Output of a DFT surrogate for known or invented materials:

1. ScAu3Ga (P4/nmm): ML-r2SCAN intraband plasma frequency 4.85 eV
2. Al2FeHgAu5 (P-31m): ML-r2SCAN intraband plasma frequency 4.91 eV
3. orthorhombic intermetallic Ba3ZnIn (Cmcm): ML-r2SCAN intraband plasma frequency 2.57 eV
4. rhombohedral Cu2MgAlS4 (copper magnesium aluminum sulfide) (R-3c): ML-r2SCAN intraband plasma frequency 2.19 eV
5. cubic Zr3SnN (zirconium tin nitride) (Pm-3m): ML-r²SCAN, from the Fermi surface ⟨ħω_p⟩ 4.31 eV
6. tetragonal BaNi6Ge (barium nickel germanide) (P4/mmm): ML-r2SCAN intraband plasma frequency 2.83 eV
7. rhombohedral Hf4C2Ag (R-3m): ML-r2SCAN intraband plasma frequency 3.35 eV
8. Y2Ni4RuGa3 (P-4m2): ML-r2SCAN intraband plasma frequency 3.33 eV
9. rhombohedral ordered BaIn0.5Al3.5 (R3m): ML-r2SCAN intraband plasma frequency 3.60 eV
10. monoclinic intermetallic SrY3Fe (C2/m): ML-r2SCAN intraband plasma frequency 1.51 eV
11. cubic intermetallic Ru2MnSn (Fm-3m): ML-r2SCAN intraband plasma frequency 3.49 eV
12. Gd3Ba2PdO6 (C2/m): ML-r2SCAN intraband plasma frequency 1.41 eV